Surrogate-model predictions

| Compound | Functional | Remark | Work of separation [J/m²] |
|---|---|---|---|
| hexagonal AlN (10-10) covered by trigonal BaSb2O6 (10-11) | ML-r2SCAN+rVV10 | - | 2.45 |
| rhombohedral Sb2TeSe2 (0001) covered by hexagonal ScTe (10-13) | ML-r2SCAN+rVV10 | this method failed a lab check: work of separation | 1.36 |
| orthorhombic AlGaN2 (110) [wurtzite (10-10)] covered by cubic La (100) | ML-r2SCAN+rVV10 | this method failed a lab check: work of separation | 2.39 |
| rhombohedral CaPtF6 (11-20) covered by tetragonal TaO2 (100) | ML-r2SCAN+rVV10 | this method failed a lab check: work of separation | 2.39 |
| CsCl-type TiRe (110) covered by hexagonal PdTe (10-11) | ML-r2SCAN+rVV10 | - | 3.07 |
| orthorhombic Ni2Si (100) covered by A15 Nb3Au (100) | ML-r2SCAN+rVV10 | - | 4.59 |
| tetragonal Hf2Si (211) covered by hexagonal Ru (0001) | ML-r2SCAN+rVV10 | - | 4.8 |
| tetragonal LaCuOSe (101) covered by cubic NaCl (100) | ML-r2SCAN+rVV10 | - | 0.48 |
| monoclinic In2Ge2O7 (110) covered by hexagonal BaNiO3 (10-10) | ML-r2SCAN+rVV10 | - | 0.55 |
| P63mc ZnO(0001)B on Fm-3m HgF2(111) | ML-r2SCAN+rVV10 | - | 1.9 |
| cubic K2SnCl6 (110) covered by α-GaF3 (10-14) | ML-r2SCAN+rVV10 | - | 0.6 |
| Bi (0001)/baddeleyite-structured HfO2 (−111) interface | ML-r2SCAN+rVV10 | this method failed a lab check: a work of adhesion's change between two substrates | 0.41 |